Estimated by a model fitted to DFT

ML-predicted r2SCAN+rVV10 run on Ta(110) on Al-ended AlB2(0001) (aluminium diboride structure) (remark: this method has passed no lab check, and failed one on pairs that react) finished: work of separation = 4.55 J m⁻²
ML-predicted r2SCAN+rVV10 run on Cu3Au(100)/TiB(101) junction finished: work of separation = 3.9 J m⁻²
ML-predicted r2SCAN+rVV10 run on F-43m BP(100) on C2/m MgV2O6(10-1) finished: work of separation = 1.59 J m⁻²
ML-predicted r2SCAN+rVV10 run on Ti3AlC(100)/KTbS2(10-14) junction (remark: this method failed a lab check: work of separation) finished: work of separation = 1.89 J m⁻²
ML-predicted r2SCAN+rVV10 run on β-W(111)/LaOS(110) junction (remark: this method failed a lab check: work of separation) finished: work of separation = 2.65 J m⁻²
ML-predicted r2SCAN+rVV10 run on Pnma Fe3C(010) on Pnma PtSi(101) finished: work of separation = 3.98 J m⁻²
ML-predicted r2SCAN+rVV10 run on Be(0001)/AgBr(110) junction (remark: this method failed a lab check: work of separation) finished: work of separation = 0.96 J m⁻²
ML-predicted r2SCAN+rVV10 run on TaRu(110)/TaNi3(100) junction finished: work of separation = 5.22 J m⁻²
ML-predicted r2SCAN+rVV10 run on Rh(111) on TaN-ended Ta2N(11−21) (ε-Fe2N structure) (remark: this method has passed no lab check, and failed one on pairs that react) finished: work of separation = 5.2 J m⁻²
ML-predicted r2SCAN+rVV10 run on Fm-3m BaO(100) on Cmc21 Bi2SiO5(110) finished: work of separation = 1.01 J m⁻²
ML-predicted r2SCAN+rVV10 run on P4/nmm NdOCl(001) on P42/mnm GeO2(100) finished: work of separation = 0.35 J m⁻²
ML-predicted r2SCAN+rVV10 run on Fm-3m ErAs(100) on Fm-3m TiN(100) finished: work of separation = 1.06 J m⁻²
ML-predicted r2SCAN+rVV10 run on Nb2GaC(0001)/NiSi2(110) junction finished: work of separation = 4.41 J m⁻²
ML-predicted r2SCAN+rVV10 run on Pnnm PtO2(100) on Fm-3m BaSe(100) finished: work of separation = 1.42 J m⁻²
ML-predicted r2SCAN+rVV10 run on ZrB2(10-11)/TbAsO4(110) junction (remark: this method failed a lab check: work of separation) finished: work of separation = 1.72 J m⁻²
ML-predicted r2SCAN+rVV10 run on CoGe2(201)/LaMg(110) junction finished: work of separation = 2.63 J m⁻²
ML-predicted r2SCAN+rVV10 run on cubic NbN(100)/TlBiTe2(0001) junction (remark: this method failed a lab check: work of separation) finished: work of separation = 0.55 J m⁻²
ML-predicted r2SCAN+rVV10 run on Fm-3m AgCl(100) on F-43m AlP(100) finished: work of separation = 1.32 J m⁻²
ML-predicted r2SCAN+rVV10 run on NbGe2(0001)/LiI(100) junction (remark: this method failed a lab check: work of separation) finished: work of separation = 0.75 J m⁻²
ML-predicted r2SCAN+rVV10 run on fcc Co(111)/TmIn3(100) junction finished: work of separation = 2.72 J m⁻²
ML-predicted r2SCAN+rVV10 run on Pm-3n Mo3Ge(100) on Pnma NiGe(001) finished: work of separation = 3.42 J m⁻²
ML-predicted r2SCAN+rVV10 run on Te2O5(100)/CdTe(111)A junction finished: work of separation = 1 J m⁻²
ML-predicted r2SCAN+rVV10 run on Pm-3m Pd3Sn(111) on P63/mmc GaSe(0001) (remark: this method failed a lab check: work of separation) finished: work of separation = 0.67 J m⁻²
ML-predicted r2SCAN+rVV10 run on Ti2AlN(0001)/NiPS3(001) junction (remark: this method failed a lab check: work of separation) finished: work of separation = 3.3 J m⁻²
ML-predicted r2SCAN+rVV10 run on Pm-3m NdHg(111) on Fm-3m CoSi2(110) finished: work of separation = 2.67 J m⁻²
ML-predicted r2SCAN+rVV10 run on R-3m PtCoO2(0001) on R-3m RbSmS2(10-11) (remark: this method failed a lab check: work of separation) finished: work of separation = 1.97 J m⁻²
ML-predicted r2SCAN+rVV10 run on Cs2TeCl6(110)/ScAlO3(001) junction finished: work of separation = 0.36 J m⁻²
ML-predicted r2SCAN+rVV10 run on CuInSe2(110)/LaScO3(001) junction finished: work of separation = 1.15 J m⁻²
ML-predicted r2SCAN+rVV10 run on cubic CdS(100)/Li2PdO2(001) junction finished: work of separation = 0.65 J m⁻²
ML-predicted r2SCAN+rVV10 run on Pnma Co2Si(001) on C2/m NbTe2(20-1) finished: work of separation = 1.28 J m⁻²
ML-predicted r2SCAN+rVV10 run on Pm-3m HoTl(100) on Cmcm La3TaO7(100) (remark: this method failed a lab check: work of separation) finished: work of separation = 1.95 J m⁻²
ML-predicted r2SCAN+rVV10 run on K(110) on an ilmenite-structured ZnTiO3(10−14) substrate (remark: this method failed a lab check: a work of adhesion's change between two substrates) finished: work of separation = 0.93 J m⁻²